Calculated results with some random noise added

At the approximate HSE06 level, P on Te's site next to a vacancy of Cd in zinc-blende CdTe (space group F-43m) (remark: the host may rearrange around P_Te–v_Cd(+1); P_Te–v_Cd can rearrange into a lower defect; the host may rearrange around P_Te(+1)) shows a binding energy (positive if they attract) (P_Te(+1) + v_Cd(0) → P_Te–v_Cd(+1)) of 1.24 eV.